{"compound": "B6 Co21 Y2 (100) surface", "space_group": "Fm-3m, no. 225", "method": "ML-r²SCAN", "surface energy σ [J m-2]": 2.28}
{"compound": "B4 Si1 Ta3 (10-12) surface", "space_group": "P-6m2, no. 187", "method": "ML-r²SCAN", "surface energy σ [J m-2]": 2.60}
{"compound": "As2 F1 La3 (010) surface", "space_group": "Immm, no. 71", "method": "ML-r²SCAN", "surface energy σ [J m-2]": 0.64}
{"compound": "In3 Sb1 Te4 Zr1 (20-21) surface", "space_group": "P-6m2, no. 187", "method": "ML-r2SCAN+rVV10", "surface energy σ [J m-2]": 0.43}
{"compound": "F8 Ga3 (010) surface", "space_group": "Pmc2_1, no. 26", "method": "ML-r²SCAN", "surface energy σ [J m-2]": 0.40}
{"compound": "Nb2Pd9Te", "space_group": "P4/mmm", "system": "(104) surface", "method": "ML-r²SCAN", "surface energy σ [J m-2]": 1.29}
{"compound": "B2 Mg4 Sn1 (0001) surface", "space_group": "R3m, no. 160", "method": "ML-r²SCAN", "surface energy σ [J m-2]": 0.65}
{"compound": "PbGd2ZrO7", "space_group": "Imma", "system": "(011) surface", "method": "ML-r2SCAN+rVV10", "surface energy σ [J m-2]": 1.29}
{"compound": "Pd2 Sr3 Zr9 (501) surface", "space_group": "Immm, no. 71", "method": "ML-r²SCAN", "surface energy σ [J m-2]": 1.09}
{"compound": "Ta7 Ti16 W1 (01-11) surface", "space_group": "P3_121, no. 152", "method": "ML-GGA-PBEsol", "surface energy σ [J m-2]": 2.36}
{"compound": "YRh2Si", "space_group": "P63/mmc", "system": "(10-11) surface", "method": "ML-r2SCAN+rVV10", "surface energy σ [J m-2]": 2.10}
{"compound": "Mn2 O7 Y2 (0001) surface", "space_group": "R3m, no. 160", "method": "ML-r²SCAN", "surface energy σ [J m-2]": 1.32}